Estimated by a model fitted to DFT

{"formula": "P-6c2 BaTiSi3O9(0001) on P63/mmc MoS2(0001)", "xc": "ML-estimated r2SCAN+rVV10", "work of separation (WoS) [J/m^2]": 0.34}
{"formula": "MoP2(010) on a Ru4Si3(001) substrate", "xc": "ML-estimated r2SCAN+rVV10", "work of separation (WoS) [J/m^2]": 2.81}
{"formula": "ZnGa2O4(111) on a BiNbO4(010) substrate", "xc": "ML-estimated r2SCAN+rVV10", "work of separation (WoS) [J/m^2]": 2.47}
{"formula": "Pd3Te2(010) on a Pd3Sn(100) substrate", "xc": "ML-estimated r2SCAN+rVV10", "work of separation (WoS) [J/m^2]": 2.84}
{"formula": "Ti3Se4(10-10) on a ZrIr3(111) substrate", "xc": "ML-estimated r2SCAN+rVV10", "work of separation (WoS) [J/m^2]": 2.35}
{"formula": "P63/mmc Zr2InN(10-10) on Pnma SrIn2O4(101)", "xc": "ML-estimated r2SCAN+rVV10", "remark": "this method failed a lab check: work of separation", "work of separation (WoS) [J/m^2]": 2.42}
{"formula": "Pt(001)/Sn-terminated Zr2SnC(0001) stack", "xc": "ML-estimated r2SCAN+rVV10", "remark": "this method has passed no lab check, and failed one on pairs that react", "interfacial cleavage energy [J/m^2]": 4.18}
{"formula": "WC(11-20) on a CuBS2(103) substrate", "xc": "ML-estimated r2SCAN+rVV10", "remark": "this method failed a lab check: work of separation", "work of separation (WoS) [J/m^2]": 2.04}
{"formula": "Ti4O5(001) on a ZrB2(10-11) substrate", "xc": "ML-estimated r2SCAN+rVV10", "work of separation (WoS) [J/m^2]": 2.89}
{"formula": "I4/mmm TiH2(101) on Pm-3m HfRu(100)", "xc": "ML-estimated r2SCAN+rVV10", "work of separation (WoS) [J/m^2]": 3.56}
{"formula": "Pm-3m MgAg(110) on C2/c SrGa4O7(001)", "xc": "ML-estimated r2SCAN+rVV10", "remark": "this method failed a lab check: work of separation", "work of separation (WoS) [J/m^2]": 1.71}
{"formula": "VRh3(100) on a Ba3TiS5(001) substrate", "xc": "ML-estimated r2SCAN+rVV10", "remark": "this method failed a lab check: work of separation", "work of separation (WoS) [J/m^2]": 1.51}
{"formula": "AlAs(100) on an AgAuF4(100) substrate", "xc": "ML-estimated r2SCAN+rVV10", "work of separation (WoS) [J/m^2]": 3.38}
{"formula": "Nb3Te(110) on a HfSi2(010) substrate", "xc": "ML-estimated r2SCAN+rVV10", "work of separation (WoS) [J/m^2]": 4.73}
{"formula": "ScB12(111) on a VH2(111) substrate", "xc": "ML-estimated r2SCAN+rVV10", "work of separation (WoS) [J/m^2]": 4.87}
{"formula": "Fd-3m Co3O4(100) on I-42d CaGeN2(001)", "xc": "ML-estimated r2SCAN+rVV10", "work of separation (WoS) [J/m^2]": 3.31}
{"formula": "Fd-3m ZrW2(110) on Pa-3 SrN2O6(110)", "xc": "ML-estimated r2SCAN+rVV10", "remark": "this method failed a lab check: work of separation", "work of separation (WoS) [J/m^2]": 2.99}
{"formula": "Cu2SnTe3(121) on a MoN(11-20) substrate", "xc": "ML-estimated r2SCAN+rVV10", "work of separation (WoS) [J/m^2]": 1.93}
{"formula": "PtIn2(111) on a Th2N2Te(101) substrate", "xc": "ML-estimated r2SCAN+rVV10", "remark": "this method failed a lab check: work of separation", "work of separation (WoS) [J/m^2]": 0.98}
{"formula": "V(110) on Ta2Si(112) (CuAl2 structure)", "xc": "ML-estimated r2SCAN+rVV10", "remark": "this method has passed no lab check, and failed one on pairs that react", "interfacial cleavage energy [J/m^2]": 4.7}
{"formula": "I4/mcm CoSn2(110) on Cmcm SrSn(010)", "xc": "ML-estimated r2SCAN+rVV10", "work of separation (WoS) [J/m^2]": 1.32}
{"formula": "Xe(111) on an Ag5SbS4(110) substrate", "xc": "ML-estimated r2SCAN+rVV10", "work of separation (WoS) [J/m^2]": 0.19}
{"formula": "Co2MnSi(110) on a NdRhO3(001) substrate", "xc": "ML-estimated r2SCAN+rVV10", "remark": "this method failed a lab check: work of separation", "work of separation (WoS) [J/m^2]": 2.87}
{"formula": "Co2Si(100) on a SrTl(100) substrate", "xc": "ML-estimated r2SCAN+rVV10", "work of separation (WoS) [J/m^2]": 2.49}